Surrogate-model predictions

surrogate r2SCAN+rVV10 run on film of niobium (100) on titanium monoboride (101) finished: interface separation energy = 4.65 J/m^2
surrogate r2SCAN+rVV10 run on Fm-3m LaMg3(111) on Pm-3m TiIr3(111) finished: interface separation energy = 3.54 J/m^2
surrogate r2SCAN+rVV10 run on Ga(010) on LiF(001) (rock salt structure) (remark: this method failed a lab check: a work of adhesion's change between two substrates) finished: work of interfacial separation per unit area = 0.23 J/m^2
surrogate r2SCAN+rVV10 run on rhodium (111) in contact with sodium oxide (111) (remark: this method failed a lab check: a work of adhesion's change between two substrates) finished: work of interfacial separation per unit area = 0.62 J/m^2
surrogate r2SCAN+rVV10 run on film of samarium (0001) on titanium disilicide (010) (Fddd) finished: interface separation energy = 2.76 J/m^2
surrogate r2SCAN+rVV10 run on film of tantalum (110) on V3Ge (110) finished: interface separation energy = 5.27 J/m^2
surrogate r2SCAN+rVV10 run on film of strontium stannate (001) on lanthanum copper oxyselenide (102) finished: interface separation energy = 1.21 J/m^2
surrogate r2SCAN+rVV10 run on film of cobalt digermanide (110) on PZT 50/50 (110) [perovskite (100)] (remark: this method failed a lab check: work of separation) finished: interface separation energy = 1.39 J/m^2
surrogate r2SCAN+rVV10 run on film of Cu3Sn (100) on magnesium (0001) finished: interface separation energy = 1.65 J/m^2
surrogate r2SCAN+rVV10 run on film of molybdenum diphosphide (010) on cadmium fluoride (111) (remark: this method failed a lab check: work of separation) finished: interface separation energy = 0.93 J/m^2
surrogate r2SCAN+rVV10 run on film of thorium mononitride (100) on copper tantalum sulfide (100) (remark: this method failed a lab check: work of separation) finished: interface separation energy = 1.62 J/m^2
surrogate r2SCAN+rVV10 run on film of ZrRu (100) on Zr2Ni (211) finished: interface separation energy = 4.69 J/m^2
surrogate r2SCAN+rVV10 run on P4/mmm MnPt(110) on Cmce CoGe2(201) finished: interface separation energy = 2.98 J/m^2
surrogate r2SCAN+rVV10 run on film of zirconium monotelluride (10-11) on potassium phosphide (10-10) (remark: this method failed a lab check: work of separation) finished: interface separation energy = 0.79 J/m^2
surrogate r2SCAN+rVV10 run on film of ruthenium dioxide (100) on VNi3 (101) finished: interface separation energy = 5.19 J/m^2
surrogate r2SCAN+rVV10 run on film of sodium yttrium sulfide (0001) on CaCd2As2 (0001) finished: interface separation energy = 0.51 J/m^2
surrogate r2SCAN+rVV10 run on film of magnesium (0001) on rubidium bromide (100) (remark: this method failed a lab check: work of separation) finished: interface separation energy = 0.17 J/m^2
surrogate r2SCAN+rVV10 run on film of PtCoO2 (01-12) on YCuO2 (11-20) (remark: this method failed a lab check: work of separation) finished: interface separation energy = 1.55 J/m^2
surrogate r2SCAN+rVV10 run on film of TcP3 (100) on 6H silicon carbide (0001)B finished: interface separation energy = 3.68 J/m^2
surrogate r2SCAN+rVV10 run on film of Ag3Sn (001) on Ta2Ni (110) finished: interface separation energy = 3.27 J/m^2
surrogate r2SCAN+rVV10 run on Pm-3m MgAg(110) on Fm-3m TiN(100) finished: interface separation energy = 1.16 J/m^2
surrogate r2SCAN+rVV10 run on film of α-W (100) on Ag3Sn (001) finished: interface separation energy = 3.39 J/m^2
surrogate r2SCAN+rVV10 run on Y(0001) on TaN-ended TaN(0001) (ε-TaN structure) (remark: this method has passed no lab check, and failed one on pairs that react) finished: work of interfacial separation per unit area = 4.23 J/m^2
surrogate r2SCAN+rVV10 run on P4/mmm FePt(001) on P21/m ZrSe3(001) (remark: this method failed a lab check: work of separation) finished: interface separation energy = 2.04 J/m^2